Calculated results with some random noise added

approximate HSE06 predicts that Hf-site Zr next to Hf-site Sr in ferroelectric orthorhombic HfO2 has a pairing energy (isolated defects minus complex) for neutral pair from neutral constituents of 0.1 eV.